Estimates, from a fitted model

# ML-estimated melting point [K]; ML-estimated shear modulus [gigapascals]; ML-estimated Debye θ [K]
OSb is 1057 24.8 250
CORbSe is 599 6.7 150
C10N4O4S4 (space group P2_1/c) is 501 7.0 250
Cs6Na2S19Tb2Ti6 is 1259 17.3 220
AuNa is 919 14.7 180
ZrSb is 1982 54 300
Co2In2S5 is 1299 25.1 250
B4Bi2V is 1458 57 320
CsSi13 is 1313 53 490
KReSe4 is 868 8.0 140
Li3CeAs2 (space group P-3m1) is 1471 39.4 350
Br4O2P6 is 504 8.6 180
Cs3GdCl6 is 1044 7.5 150
Cl6K3La (space group Fm-3m) is 971 7.9 190
O7Rb2Sb4 is 879 13.1 200
Nb2O4PdS2 is 1511 44.3 350